Learned estimates of DFT results for materials that may not exist (not calculations).

We ran ML-r²SCAN on Ti6B2O2N (space group C2/m) and found that its ε2 at 0.5 eV excluding the intraband (Drude) term is 51.
We ran ML-r2SCAN+U and HSE06 on CoCuPt2O6 (space group Cmmm) and found that its maximum IR mode intensity is 1390 km/mol.